* PbSn0.5Ti0.5O3/Sr0.5Pb0.5TiO3 on PbZr0.25Hf0.75O3(001): an ML model of a dielectric-dependent hybrid+SOC (remark: this method failed a lab check) conduction-band edge of the second layer above that of the first layer -0.5 eV
* CaMgPd₃(1 0 1) surface (I4mm): ML-DFT (r2SCAN) E_surf 1.1 J/m²
* Ga₆H₁₈I₆N₂Pb (P2₁/c): ML-r2SCAN+rVV10 effective mass of holes 1.6 mₑ
* two-layer SrHI slab: ML-r2SCAN+rVV10 (remark: this method failed a lab check) work of separation 0.25 J/m²
* Al₀.₈₁₂₅In₀.₁₈₇₅Sb/In₀.₀₆₂₅Ga₀.₉₃₇₅As₀.₁₈₇₅Sb₀.₈₁₂₅ heterojunction, strained to In₀.₈₇₅Al₀.₁₂₅As (001): ML-HSE06+SOC (remark: this method failed a lab check) conduction-band edge of the second layer above that of the first layer -0.5 eV
* Cd(0001) on BaO-ended BaSnO3(001) (cubic perovskite structure): ML-r2SCAN+rVV10 with HSE06 band edges Ec − EF at the interface -0.1 eV
* PbO (Pbcm), Co on Pb's site, in the growth that favours it most: ML-r2SCAN+rVV10 with HSE06 band edges (remark: further charges may be stable) defect formation energy at mid-gap 1.0 eV
* Cs2MnSnCl6 (Fm-3m): ML-r2SCAN+U+rVV10 enthalpy of formation -1.8 eV/atom
* YB₂ (yttrium diboride) (P6/mmm), (202̄1) facet: ML-DFT (r2SCAN) vacuum work function 2.9 eV
* a-Ba₀.₄₉Zr₀.₄₄B₀.₀₇O₁.₄₈: ML-r2SCAN with HSE06's shift (remark: a learned potential made the glass; this method failed a lab check) predicted Tauc gap 5.1 eV
* LaAgPoO(0 0 1) surface (P4/nmm): ML-DFT (r2SCAN) E_surf 0.7 J/m²
* Y₄Mg₇Ti₈P₈ (P4/mmm): ML-r2SCAN+rVV10 shear elastic modulus 56 GPa
* film of YGa₂ on BP(001): ML-r2SCAN with HSE06 band edges (remark: this method failed a lab check) Ec − EF at the interface 0.9 eV
* Mg₅Ag₃ (P4/mmm): ML-DFT (r2SCAN) enthalpy of formation -0.1 eV/atom
* film of PdCoO₂ on AlN(0001̄): ML-DFT (r2SCAN) interfacial energy γ -3.7 J/m²
* amorphous SiO₂/HfO₂ interface modified by an oxide layer of 75 at.% V and 25 at.% Dy on a cation basis: ML-DFT (r2SCAN) (remark: a learned potential made the glass; this method failed a lab check; the HfO2 is largely crystalline) ΔVt -0.21 V
* La₂IrPdIn₄ (P3₁21): ML-DFT (r2SCAN) free-carrier plasma frequency 2.6 eV
* 3C-Ag(111) deposited on monoclinic AlNbO₄(110): ML-r2SCAN+rVV10 with HSE06 band edges (remark: this method failed a lab check) Ec − EF at the interface 1.2 eV
* β-In0.25Ga1.75O3/β-Al1.5Ga0.5O3 on β-AlGaO3(−201): an ML model of a dielectric-dependent hybrid+SOC (remark: this method failed a lab check) valence-band edge of the first layer above that of the second layer 0.6 eV
* Al₂Si₄O₁₁ (P1̄), interstitial hydrogen (Hᵢ): an ML model of the study of a defect (r2SCAN+rVV10, against HSE06's band edges) (remark: further charges may be stable) formation energy of the defect with the Fermi level at mid-gap, under growth conditions that favour it 1.2 eV
* Ti₂Os₄ZnSi(1 0 0) surface (P1̄): ML-DFT (r2SCAN) E_surf 2.7 J/m²
* CuRhWO6 (P-31c): ML-DFT (r2SCAN) (remark: without LO-TO splitting) top zone-centre optical mode 723 1/cm
* crystalline HfTaC2 on amorphous HfO2 with 2 O/nm² between them: ML-DFT (r2SCAN) (remark: a learned potential made the glass; this method failed a lab check) effective work function (EWF) 4.9 eV
* amorphous Te37Bi9Se54: ML-r2SCAN with HSE06's shift (remark: a learned potential made the glass; this method failed a lab check) predicted Tauc gap 0.9 eV